Estimated by a model fitted to DFT

Within ML-HSE06, an Y–Al defect pair (Y_{Si}–Al_{Si}) in alpha-quartz SiO2 (remark: shallow levels aren't counted) is found to have a (+1/0) donor level above the valence band of 1.07 eV.

A P–In defect pair (P_{Si}–In_{Si}) in 3C-SiC in F-43m was studied in ML-predicted HSE06, where its complex binding energy for In_{Si}^-1 + P_{Si}^+1 -> (In_{Si}–P_{Si})^0 (> 0 is attractive) equals 0.53 eV.

Within ML-HSE06, Si on B's site next to Ti on B's site in h-BN in P63/mmc is found to have a complex binding energy for Si_{B}^-1 + Ti_{B}^0 -> (Si_{B}–Ti_{B})^-1 (> 0 is attractive) of 1.27 eV.

Within ML-HSE06, a Ni–Au defect pair (Ni_{i}–Au_{Si}) in Si is found to have a complex binding energy for neutral pair from neutral constituents (> 0 is attractive) of 0.64 eV.

A C–F defect pair (C_{i}–F_{O}) in rutile GeO2 in P42/mnm was studied in ML-estimated HSE06 (remark: shallow levels aren't counted), where its (+5/+3) transition level above the valence band equals 0.91 eV.

Se on O's site next to interstitial F in θ-Al2O3 in C2/m was studied in surrogate HSE06, where its complex binding energy for Se_{O}^+2 + F_{i}^0 -> (Se_{O}–F_{i})^+2 (> 0 is attractive) equals 2.22 eV.

A Ni–vacancy defect pair (Ni_{i}–V_{Mo}) in 2H-MoS2 was studied in ML-estimated HSE06 (remark: shallow levels aren't counted), where its (-2/-3) triple acceptor level above the valence band equals 1.41 eV.

Within ML-estimated HSE06, La on Cd's site next to Mo on Cd's site in zinc-blende CdTe in F-43m is found to have a complex binding energy for neutral pair from neutral constituents (> 0 is attractive) of 0.14 eV.

Br on As's site next to Si on B's site in cubic BAs was studied in ML-estimated HSE06, where its complex binding energy for Br_{As}^+2 + Si_{B}^+1 -> (Br_{As}–Si_{B})^+3 (> 0 is attractive) equals -1.18 eV.

Within ML-estimated HSE06, Hf on Al's site next to interstitial Cr in rhombohedral LaAlO3 in R-3c is found to have a complex binding energy for n-type limit, E_F = E_c (> 0 is attractive) of 0.62 eV.

Within estimated HSE06, a Li–Si defect pair (Li_{i}–Si_{W}) in 2H-WSe2 (remark: shallow levels aren't counted) is found to have a (0/-1) acceptor level above the valence band of 0.28 eV.

Within ML-HSE06, Cl on O's site next to interstitial Cl in bixbyite In2O3 in Ia-3 is found to have a complex binding energy for Cl_{O}^+1 + Cl_{i}^+1 -> (Cl_{O}–Cl_{i})^+2 (> 0 is attractive) of -0.36 eV.

A Si–Fe defect pair (Si_{In}–Fe_{In}) in indium phosphide InP was studied in surrogate HSE06, where its complex binding energy for n-type limit, E_F = E_c (> 0 is attractive) equals 0.27 eV.

A Mn–Ag defect pair (Mn_{i}–Ag_{Al}) in aluminum nitride AlN was studied in ML-HSE06 (remark: shallow levels aren't counted), where its (+1/0) donor level above the valence band equals 1.76 eV.

Re_{i} diffusion in tetragonal ZrO2 (q=0) was studied in surrogate r2SCAN, where its migration barrier equals 1.76 eV.

A Ni–Hf defect pair (Ni_{i}–Hf_{W}) in 2H-WS2 in P63/mmc was studied in surrogate HSE06, where its complex binding energy for neutral pair from neutral constituents (> 0 is attractive) equals 1.4 eV.